Predictions of a model fitted to DFT.

When VH19C11Cl2O8 [Immm] is calculated with ML-hybrid DFT (HSE06), the estimated band-gap energy is 3.28 eV.
When trigonal Sr2Ba2Te3Cl2 [P-3m1] is calculated with ML-hybrid DFT (HSE06), the estimated band-gap energy is 2.68 eV.
When monoclinic Gd10SiS4Cl21 [C2/c] is calculated with ML-hybrid DFT (HSE06), the estimated band-gap energy is 1.10 eV.
We ran ML-hybrid DFT (HSE06) on Sr2YAg5S6 [C2/m] and found that its estimated band-gap energy is 2.21 eV.
We ran ML-hybrid DFT (HSE06) on Sc6Cd2Sb7 [P21/m] and found that its estimated band-gap energy is 0.00 eV.
We ran ML-GW (G₀W₀@HSE06) on cubic BiCa3P [Pm-3m] and found that its estimated band-gap energy is 1.11 eV.
We ran ML-hybrid DFT (HSE06) on Sn3Ge2As2S2 [R-3m] and found that its estimated band-gap energy is 0.00 eV.
When triclinic Ga2LiNaTe4 [P-1] is calculated with ML-hybrid DFT (HSE06), the estimated band-gap energy is 2.02 eV.
We ran ML-DD-r2SCANH on tetragonal Pb2Tb2O7 [P-4] (remark: 4f levels left out) and found that its estimated band-gap energy is 2.54 eV.
When triclinic Ag2KO9 [P1] is calculated with ML-hybrid DFT (HSE06), the estimated band-gap energy is 1.09 eV.
When orthorhombic Cu2BeBIr3Br [Pmn2_1] is calculated with ML-hybrid DFT (HSE06), the estimated band-gap energy is 0.00 eV.
We ran ML-hybrid DFT (HSE06) on orthorhombic TiLaSrO4 [Aem2] and found that its estimated band-gap energy is 1.27 eV.
We ran ML-hybrid DFT (HSE06) on monoclinic Po3GeO8 [P2] and found that its estimated band-gap energy is 3.64 eV.
We ran ML-hybrid DFT (HSE06) on monoclinic Ta2Zn2CuO8 [C2/c] and found that its estimated band-gap energy is 3.66 eV.
We ran ML-hybrid DFT (HSE06) on monoclinic Mn6LiNaS12 [C2/m] and found that its estimated band-gap energy is 0.00 eV.
We ran ML-hybrid DFT (HSE06) on monoclinic SnAg2SrF8 [P2/m] and found that its estimated band-gap energy is 3.26 eV.
We ran ML-hybrid DFT (HSE06) on orthorhombic SiTeO [Cmmm] and found that its estimated band-gap energy is 1.74 eV.
We ran ML-hybrid DFT (HSE06) on triclinic WScSrRaO6 [P-1] and found that its estimated band-gap energy is 0.85 eV.
We ran ML-hybrid DFT (HSE06) on Ta6SbAs3S12 [P3m1] and found that its estimated band-gap energy is 0.00 eV.
When Li2ZnSnSe4 [I-42m] is calculated with ML-hybrid DFT (HSE06), the estimated band-gap energy is 2.20 eV.
We ran ML-GW (G₀W₀@r2SCAN) on rhombohedral Ca2NCl [R-3m] and found that its estimated band-gap energy is 4.03 eV.
When rhombohedral Cd3P2O8 [R-3m] is calculated with ML-DD-RSH-CAM, the estimated band-gap energy is 5.88 eV.
When triclinic Ru3Sn9Ti4O24 [P1] is calculated with ML-hybrid DFT (HSE06), the estimated band-gap energy is 1.46 eV.
When rhombohedral Nd2Sr4Si2O11 [R-3m] is calculated with ML-hybrid DFT (HSE06) (remark: 4f levels left out), the estimated band-gap energy is 5.38 eV.